Neural-network predictions.

(1 0 7)-oriented La$_3$Ga$_4$Zn$_4$ surface in No. 71 by ML-r²SCAN+rVV10 => surface energy γ 1.26 J/m2
(0 1 0)-oriented RbNaMgCl$_4$ surface in No. 26 by ML-DFT-r2SCAN => surface energy γ 0.20 J/m2
(11$\bar{2}$2)-oriented Mg$_2$Pd$_3$In$_3$ surface in No. 193 by ML-DFT-r2SCAN => surface energy γ 0.95 J/m2
(1 2 0)-oriented ZnGa$_2$SnP$_4$ surface in No. 82 by ML-r²SCAN+rVV10 => surface energy γ 1.06 J/m2
(1 0 3)-oriented NbSb surface in No. 109 by ML-DFT-PBEsol => surface energy γ 1.67 J/m2
Hf2GeN4 in P4122, (001) surface by ML-r²SCAN+D4 => surface energy γ 1.59 J/m2
Mo7Fe in P4/mmm, (201) surface by ML-DFT-r2SCAN => surface energy γ 3.11 J/m2
(1 0 2)-oriented AgCd$_2$InS$_4$ surface in No. 121 by ML-r²SCAN+rVV10 => surface energy γ 0.58 J/m2
HfTa2Ru in Immm, (123) surface by ML-DFT-r2SCAN => surface energy γ 2.58 J/m2
CrIr2Ag in P4/mmm, (111) surface by ML-DFT-r2SCAN => surface energy γ 1.84 J/m2
(11$\bar{2}$0)-oriented Zr$_3$TiSe$_3$ surface in No. 176 by ML-DFT-PBEsol => surface energy γ 1.11 J/m2
(1 0 2)-oriented C$_9$H$_{13}$N$_3$O$_3$ surface in No. 2 by ML-r²SCAN+rVV10 => surface energy γ 0.16 J/m2